Estimated by a model fitted to DFT

Cu2O (Pn-3m), Li on Cu's site next to interstitial Cr / surrogate HSE / E_b for Li_Cu^0 + Cr_i^2+ → (Li_Cu-Cr_i)^2+ (isolated defects minus complex): 0.35 eV
AlN, Fe_Al-Ga_N / estimated HSE / E_b for Fe_Al^- + Ga_N^2- → (Fe_Al-Ga_N)^3- (isolated defects minus complex): -0.39 eV